Rough figures, taken from calculations and perturbed at random

{"compound": "α-quartz O₂Si", "system": "S–Sn complex (SO–SnSi)", "method": "approximate HSE06", "remark": "the host may rearrange around S_O–Sn_Si(-1)", "ε(0/-1) − Ev [eV]": 6.41}